According to ML-r2SCAN+rVV10, cubic C (110)/monoclinic As2S3 (010) (remark: this method failed a lab check) has an ideal work of separation of 1.24 J m⁻². According to ML-r2SCAN+rVV10, P63/mmc InSe(0001) on P21/c Ba3P14(010) (remark: this method failed a lab check) has an ideal work of separation of 0.18 J m⁻². At the ML-r2SCAN+rVV10 level, orthorhombic AgCuS (100)/orthorhombic Ca2SnO4 (010) (remark: this method failed a lab check) shows an ideal work of separation of 1.15 J m⁻². At the ML-r2SCAN+rVV10 level, cubic YMg (100)/orthorhombic CaTiO3 (010) (remark: this method failed a lab check) shows an ideal work of separation of 3.19 J m⁻². According to ML-r2SCAN+rVV10, hexagonal MoTe2 (0001)/orthorhombic PbBi2S4 (001) (remark: this method failed a lab check) has an ideal work of separation of 0.32 J m⁻². At the ML-r2SCAN+rVV10 level, Fm-3m TbTe(100) on Pbca PdS2(001) (remark: this method failed a lab check) shows an ideal work of separation of 1.09 J m⁻². According to ML-r2SCAN+rVV10, cubic TaC (100)/cubic Ge (100), lattice match 3 (remark: this method failed a lab check) has an ideal work of separation of 1.40 J m⁻². According to ML-r2SCAN+rVV10, R-3m PdCoO2(01-12) on Cmce BaB2Se6(001) (remark: this method failed a lab check) has an ideal work of separation of 0.61 J m⁻². At the ML-r2SCAN+rVV10 level, tetragonal YVO4 (100)/cubic LiF (100) (remark: this method failed a lab check) shows an ideal work of separation of 0.53 J m⁻². According to ML-r2SCAN+rVV10, I4/mcm Mo2B(101) on Fm-3m Cs2PtCl6(111) (remark: this method failed a lab check) has an ideal work of separation of 1.33 J m⁻². According to ML-r2SCAN+rVV10, orthorhombic SnS (100)/tetragonal HfSiO4 (100) (remark: this method failed a lab check) has an ideal work of separation of 0.40 J m⁻². At the ML-r2SCAN+rVV10 level, Pm-3m LaZn(110) on Pmn21 Cu2MgSiS4(110) (remark: this method failed a lab check) shows an ideal work of separation of 1.33 J m⁻². At the ML-r2SCAN+rVV10 level, Ama2 Sr2GeSe4(100) on R-3m RbLaO2(10-14), fit 2 (remark: this method failed a lab check) shows an ideal work of separation of 0.54 J m⁻². According to ML-r2SCAN+rVV10, TiSi2 (010) (Cmcm)/hexagonal MgB2 (0001), lattice match 2 (remark: this method failed a lab check) has an ideal work of separation of 4.62 J m⁻². According to ML-r2SCAN+rVV10, orthorhombic Ca3VN3 (001)/cubic YP (100) (remark: this method failed a lab check) has an ideal work of separation of 1.20 J m⁻². At the ML-r2SCAN+rVV10 level, hexagonal NbN (10-10)/monoclinic ZnSiO3 (100), lattice match 2 (remark: this method failed a lab check) shows an ideal work of separation of 1.00 J m⁻².